Surrogate-model predictions

Within estimated r²SCAN+rVV10, cubic Xe (111) on a cubic Si (110) substrate is found to have a work of separation of 0.19 J/m².
cubic LuMg (100) on a cubic YPt$_3$ (100) substrate was studied in estimated r²SCAN+rVV10, where its work of separation equals 5.05 J/m².
Within estimated r²SCAN+rVV10, orthorhombic Ti$_3$B$_4$ (001) on a CsCl-type SmRh (100) substrate is found to have a work of separation of 4.23 J/m².
NaCl-type LuN (100) on a rhombohedral YOF (0001) substrate was studied in estimated r²SCAN+rVV10, where its work of separation equals 0.92 J/m².